Estimates, from a fitted model

For each compound: ML-estimated Debye characteristic temperature [kelvin]; ML-estimated highest zone-centre phonon frequency [THz]; ML-estimated indentation hardness [GPa]
Sr2Ru2Bi3, 171 6.41 2.28
ZrSi4P12, 465 16.7 7.9
LaSr0.3Ba0.7NiO4, 362 19.5 7.1
Rb2Ti2Ru2Se, 177 10.9 2.51
NaCu3S12Ru4, 342 12.9 5.5
Ti2Mn3Ru, 428 9.56 9.2
NdSi12Os4, 481 14.4 11.2
NbNi2Ag3O6, 316 21.1 4.69